Surrogate-model predictions

We ran ML-predicted r2SCAN+rVV10 on the V(110)/Ta2B(101) interface (remark: this method has passed no lab check, and failed one on pairs that react) and found that its reversible work per unit area to separate the interface into two free surfaces is 5.1 J/m^2.